# Estimates from a network trained on simulations for known or invented materials (not first-principles results)

orthorhombic Mn2CuGe4Au4O14 (space group Amm2, #38); ML-r²SCAN+U; formation enthalpy: -1.32 eV/atom
LiCuZn4Al2O8 (space group Pm); ML-DFT (r2SCAN); valence-band hole effective mass: 5.4 m_0
monoclinic Cu3TaP4O16 (space group Pm, #6); ML-DFT (r2SCAN); conduction-band effective mass: 2.68 m_0
monoclinic Y2MnK2O6 (space group C2/m, #12); ML-r²SCAN+U; valence-band hole effective mass: 4.2 m_0
tetragonal PtSn11Cu6Sm3Sr2 (space group P4_2/nnm, #134); ML-DFT (r2SCAN); formation enthalpy: -0.49 eV/atom
tetragonal Sn(110)/hexagonal ZnO(10-10); ML-r²SCAN+rVV10 (remark: this method failed a lab check); W_sep: 1.05 J/m²
Zn3MgTe4 (space group I-42m); ML-r²SCAN0; static dielectric constant: 9.0
rhombohedral MoGd6O12 (space group R-3, #148), Gd_Mo + Mo_Gd antisite pair, charge: 0; ML-DFT (r2SCAN); energy cost of swapping two nearby atoms: 1.41 eV